Estimated by a model fitted to DFT

estimated r²SCAN+rVV10 run on Sn(100) on AlF3(10−10) (rhombohedral trifluoride structure) (remark: this method failed a lab check: a work of adhesion's change between two substrates) finished: work of separation W_sep = 0.22 J/m2
estimated r²SCAN+rVV10 run on Ba2ZnAs2(010) [Ibam] with a Ho(10-10) [P63/mmc] overlayer (remark: this method failed a lab check: work of separation) finished: work of separation W_sep = 1.14 J/m2
estimated r²SCAN+rVV10 run on Mo3B2(100) [P4/mbm] with a MoTe2(001) [P21/m] overlayer finished: work of separation W_sep = 1.92 J/m2
estimated r²SCAN+rVV10 run on LaAlO3(10-14) [R-3c] with an AuBr(001) [P42/ncm] overlayer finished: work of separation W_sep = 0.29 J/m2
estimated r²SCAN+rVV10 run on Pd7Se2(001) [P21/c] with a WSi2(110) [I4/mmm] overlayer finished: work of separation W_sep = 3.09 J/m2
estimated r²SCAN+rVV10 run on Zr2Si(101) [I4/mcm] with a MnPd(101) [P4/mmm] overlayer finished: work of separation W_sep = 3.32 J/m2
estimated r²SCAN+rVV10 run on BaSiO3(001) [P212121] with a Mg3Sb2(10-11) [P-3m1] overlayer finished: work of separation W_sep = 0.88 J/m2
estimated r²SCAN+rVV10 run on NbAs2(20-1) [C2/m] with a NbRh3(100) [Pm-3m] overlayer finished: work of separation W_sep = 3.54 J/m2
estimated r²SCAN+rVV10 run on Al(111) on top of Sc2O3(110) (remark: this method failed a lab check: a work of adhesion's change between two substrates) finished: work of separation W_sep = 1.18 J/m2
estimated r²SCAN+rVV10 run on Ta(100) [Im-3m] with a TaSi2(10-10) [P6422] overlayer finished: work of separation W_sep = 4.87 J/m2
estimated r²SCAN+rVV10 run on Mo2N(101) [I41/amd] with a CoSi2(111) [Fm-3m] overlayer finished: work of separation W_sep = 4.25 J/m2
estimated r²SCAN+rVV10 run on Gd2BiO2(001) [I4/mmm] with a PtSn(10-10) [P63/mmc] overlayer finished: work of separation W_sep = 2.1 J/m2